{"formula": "WOBr4", "sg": "I4", "case": "N atom occupying an O lattice site", "xc": "ML-DD-RSH-CAM", "remark": "further charges may be stable", "transition level above valence band (0/-1) [eV]": 1.08}
{"formula": "Sr4CrMoO8", "sg": "C2/m", "xc": "ML-r2SCAN+U", "hole mass [m_e]": 3.5}
{"formula": "Cu13O7", "sg": "C2/c", "xc": "ML-hybrid DFT (HSE06)", "electronic permittivity": 6.00}
{"formula": "V6N7", "sg": "C2/m", "xc": "ML-DFT (r2SCAN)", "formation energy [eV/atom]": -1.19}